{"formula": "TiN2O6", "sg": "P-1", "xc": "ML-r2SCAN+U", "remark": "without LO-TO splitting", "highest phonon wavenumber at q = 0 (without LO–TO splitting) [cm-1]": 1581}